According to ML-DFT (r2SCAN), a neutral hydrogen vacancy defect (v_H) in Ba2LuHfHO5 [Pma2] (hydrogen chemical potential at its upper limit) has a formation energy E_f of 2.17 eV.
At the ML-hybrid DFT (HSE06) level, barium substituting for strontium (Ba_Sr) in SrZr(PO4)2 [P-1] (remark: further charges may be stable) shows a (+/0) defect level above the top of the valence band of 0.89 eV.
At the ML-DFT (r2SCAN) level, amorphous Ge14Sb6Te20Se60 (at.%) (remark: a learned potential made the glass) shows a low-frequency dielectric constant of 14.3.
According to ML-DFT (r2SCAN), LiLaS2 [R-3m] has a low-frequency dielectric constant of 22.5.
At the ML-RPBE level, the (111) surface plane of Ti5Os2O2 [P4/mmm] shows a RPBE ΔE_ads(*H) of -0.85 eV.
According to ML-hybrid DFT (HSE06), GaPd6Ag [P4/mmm] has a predicted band gap of 0.00 eV.
According to ML-r²SCAN+rVV10, monolayer ZrSe2 on Rh(100) has a work per unit area to rigidly separate the interface of 1.70 J/m2.
According to ML-DFT (r2SCAN), PdSb2 on Ge(001) has a specific interface energy γ_i of 0.79 J/m2.
According to ML-DFT (r2SCAN), BeV5Mo4 [P4/mmm] has a predicted band gap of 0.00 eV.
At the ML-r²SCAN and r²SCAN+rVV10 level, Ba4N2ClF [R-3m] shows a clamped-ion dielectric permittivity ε(∞) of 4.83.
At the ML-r²SCAN+U+rVV10 level, the (100) surface plane of copper metavanadate [C2/m] shows a specific surface energy of 0.73 J/m2.
At the ML-r²SCAN+rVV10 level, amorphous N69P13Li10Ca8 oxide (remark: a learned potential made the glass) shows a formation energy per atom of -1.55 eV atom⁻¹.
According to ML-DFT (r2SCAN), the (201) surface plane of LiSbMoO6 [P-421m] (from the bulk band edges) has a VBM depth below vacuum of 8.04 eV.
According to ML-hybrid DFT (HSE06), Y3Hf4Sn3B2Pd3 [Pm] has a predicted band gap of 0.00 eV.
At the ML-DFT (r2SCAN) level, amorphous Fe26In12Te62 (remark: a learned potential made the glass) shows a low-frequency dielectric constant of 23.7.
At the ML-hybrid DFT (HSE06) level, amorphous Si0.63La0.26Al0.11O0.91N0.6 (remark: a learned potential made the glass) shows a predicted E_g including tail states of 4.25 eV.
At the ML-r²SCAN+rVV10 level, HgCd4Te5 [R3m] (remark: without LO-TO splitting) shows a top zone-centre optical mode of 160 cm^-1.
At the ML-DFT (r2SCAN) level, LiAuI4 [P21/c] shows an effective mass of electrons of 0.83 m0.
At the ML-DFT (r2SCAN) level, Tl in Cu at 450 K shows a free energy of solute segregation to grain boundaries of -0.76 eV.
At the ML-r²SCAN+rVV10 with HSE06 band edges level, Au(001) on KMgF3(110) (cubic perovskite structure) shows an electron Schottky barrier of 4.15 eV.
According to ML-DFT (r2SCAN), BaAlSn3 [I4mm] has a predicted band gap of 0.00 eV.
At the ML model of a dielectric-dependent hybrid with spin–orbit coupling level, the junction between PbSnO3 and Sr0.5Ba0.5TiO3 grown on Bi0.5Lu0.5ScO3(001) (remark: this method failed a lab check) shows a conduction band step from PbSnO3 to Ba0.5Sr0.5TiO3 of -0.13 eV.
According to ML-r²SCAN+U, lithium metatitanate [Immm] (temp. 300 K) has an isotopically pure κ_ph of 6.0 W m-1 K-1.
According to ML-DFT (r2SCAN), Zr and Mg on each other's sites in Hf2Mg3Zr [R-3m] (charge: 0) has a swap energy ΔE_swap for two nearby atoms of 0.56 eV.